ML-r2SCAN+U predicts that Np3PtMn2O9 in C2/c has a net magnetic moment μ of 0.399 Bohr magnetons per atom.